{"formula": "BaCaZr2N2S2F2", "sg": "Pmm2", "xc": "ML-hybrid DFT (HSE06)", "predicted VBM–CBM gap [eV]": 2.57}
{"formula": "barium indium oxide (Ba2In2O5)", "sg": "P21/c", "xc": "ML-hybrid DFT (HSE06)", "predicted VBM–CBM gap [eV]": 2.78}
{"formula": "Li2BiN3", "sg": "P-1", "xc": "ML-hybrid DFT (HSE06)", "predicted VBM–CBM gap [eV]": 1.00}
{"formula": "Ag2CdSiS4", "sg": "Pc", "xc": "ML-evGW0", "predicted VBM–CBM gap [eV]": 2.89}
{"formula": "BaAg6Cl12", "sg": "R-3", "xc": "ML-hybrid DFT (HSE06)", "predicted VBM–CBM gap [eV]": 0.00}
{"formula": "NaBaInTeO6", "sg": "C2/m", "xc": "ML-hybrid DFT (HSE06)", "predicted VBM–CBM gap [eV]": 3.01}
{"formula": "Sr2EuMnP2Cl2", "sg": "R-3", "xc": "ML-hybrid DFT (HSE06)", "predicted VBM–CBM gap [eV]": 0.82}
{"formula": "LiPSeS2", "sg": "C2/m", "xc": "ML-GW (G0W0@r²SCAN)", "predicted VBM–CBM gap [eV]": 3.24}
{"formula": "DySc2HSe3S2", "sg": "P-1", "xc": "ML-hybrid DFT (HSE06)", "remark": "4f levels left out", "predicted VBM–CBM gap [eV]": 2.07}
{"formula": "C14H14N2O2S2", "sg": "P-1", "xc": "ML-hybrid DFT (HSE06)", "predicted VBM–CBM gap [eV]": 3.67}
{"formula": "AgBe2AlS4", "sg": "Pmn21", "xc": "an ML model of an optimally tuned hybrid with spin-orbit coupling", "predicted VBM–CBM gap [eV]": 4.75}
{"formula": "Mg8HgZn15Se16S8", "sg": "P1", "xc": "ML-HSEsol", "predicted VBM–CBM gap [eV]": 2.79}